Estimates, from a fitted model

Subject: Ba₇Ca₂Co₅O₂₀ (space group R3̄m) ML-estimated band-gap energy
Hi, the value is 1.89 electronvolts.

The ML-estimated smallest direct gap of SnO₀.₇₈Se₀.₂₂ lies near 1.8 eV.

For CaCd₂Rh₂, the room-temperature ML-estimated resistivity is 19.2 μΩ·cm.

At 300 K, CoK₂S₁₅ has an ML-estimated bulk modulus K of 13.4 GPa.

Bear in mind that Ge0.77Sn0.23Sb2Te4 (space group R-3m) has an ML-estimated lattice constant a of 3.448 Å.

"P6₃mc Ca₃InNa₃Sb₄","ML-estimated lattice constant a","10.1 Å"

Using Cd₀.₈Mg₀.₂F₂? Its ML-estimated formation enthalpy is -2.74 eV per atom.

The ML-estimated elastic constant C11 of KBiF4 (I41/a) is of order 73 gigapascals.

It is well established that the ML-estimated atomic volume Ω of AsF₃GaH₂LiO₄ is 10.7 Å³.

"PbBi₀.₂₅Fe₀.₇₅O₂Cl","ML-estimated forbidden gap","2.22 electron volts"

It is well established that the ML-estimated formation enthalpy of In₂V is -0.05 eV/at..

The ML-estimated Debye temperature of CrBr2.75Cl0.25 is 188 kelvin (room temperature).

The ML-estimated band gap of Zn0.92Mn0.08S is 3.53 eV.

The ML-estimated band gap energy of NaGe₀.₁As₀.₉ (room temperature) is 1.50 electron-volts.

entry: I₃Sc | ML-estimated elastic constant C12 | 8.5 GPa

The ML-estimated formation enthalpy shown by KNaO is -1.3 eV/at..